In place of calculations or measurements, all entries below give a machine-learned model's estimate of what the named method would yield. Some random noise has been added.

In the case of P substituting for Ge as a nearest neighbour of Se on a host lattice site in germanium, the complex binding energy (sum of the two neutral formation energies minus that of the neutral pair) from ML-estimated HSE06 is about 1.0 eV.
We consider a single Li interstitial directly beside C at an interstitial site in HfO2 (P21/c), for which the ML-estimated HSE06 binding energy (energy released when two neutral defects form a neutral pair) is 2.0 eV.
Question: For the nearest-neighbour configuration of an interstitial Pt atom and a substitutional Sn atom in Si (Fd-3m), what is the complex binding energy (sum of the two neutral formation energies minus that of the neutral pair) in ML-estimated HSE06? Answer: 0.2 eV.
Evaluating the pair binding energy (neutral charge states, negative if unbound) for vanadium occupying one Si site in the first coordination shell of a single Pt interstitial in Si3N4 with ML-estimated HSE06 gives 1.89 eV.
Question: For the vacancy-centred AlP2V cluster in silicon, what is the cluster binding energy (isolated neutral vacancy and dopants minus the neutral cluster) in ML-estimated HSE06? Answer: about 4.7 eV.
With exchange and correlation described by ML-estimated HSE06, the defect binding energy (pair and separate parts all uncharged, positive means bound) for a pair of adjacent defects in wurtzite BeO comprising an extra Ru atom between lattice sites and one Ni atom in place of a host Be atom is 2.7 eV.
For a system consisting of one H atom in an interstitial position at an interface site in the amorphous Lu0.8Ti0.2O1.6/Si(001) stack (remark: an idealized interface; a learned potential made the glass), the ML-estimated r2SCAN energy of segregation (dopant at the optimal interface site minus dopant in the semiconductor) is about -0.82 eV.
Here the segregation energy (dopant energy at the best interface site minus that inside the semiconductor) for S on the Si sublattice at the W/Si(111) interface (remark: an idealized interface) is given by ML-estimated r2SCAN as -1.8 eV.
We consider interstitial Mn adjacent to Sr on the Ge sublattice in germanium, for which the ML-estimated HSE06 association energy (energy released on pairing, with all species neutral) is 2.3 eV.
For the relaxed film-substrate work of separation for Pb(001)/β-YF3-type YF3(001) with Zr at 2.3 atoms per nm² between film and substrate (remark: this method failed a lab check: a work of adhesion's change between two substrates), the ML-estimated r2SCAN+rVV10 value is about 0.9 J/m2.
